ML-r2SCAN meta-GGA gives RbCdGeAs2 (P-1, no. 2) an effective mass of electrons of 0.47 m_0.
ML-r2SCAN meta-GGA predicts that LaAcTc2O10 (P-4m2, no. 115) has an effective mass of electrons of 3.2 m_0.
ML-r2SCAN meta-GGA gives RbAl5S8 (P1, no. 1) an effective mass of electrons of 0.56 m_0.
ML-r2SCAN meta-GGA gives Bi2PbPuO6 (P2_12_12_1, no. 19) an effective mass of electrons of 20.4 m_0.
ML-r2SCAN meta-GGA gives InAl2N3 (P-1) an effective mass of electrons of 0.275 m_0.
ML-r2SCAN meta-GGA gives SrLuIO6 (P312) an effective mass of electrons of 0.65 m_0.
ML-r2SCAN+rVV10 gives KRbSrHfO4 (P21/m) an effective mass of electrons of 0.51 m_0.
ML-r2SCAN+rVV10 gives Ba5Sr5S8O2 (I4) an effective mass of electrons of 0.53 m_0.
ML-r2SCAN+rVV10 gives C6H13NO3 (P-1, no. 2) an effective mass of electrons of 4.3 m_0.
ML-r2SCAN meta-GGA predicts that SrMgTe2 (R-3m, no. 166) has an effective mass of electrons of 0.39 m_0.
ML-r2SCAN meta-GGA gives Co7TaO12 (P1) an effective mass of electrons of 3.7 m_0.
ML-r2SCAN+rVV10 predicts that Tl2GeTe4 (Pm, no. 6) has an effective mass of electrons of 0.38 m_0.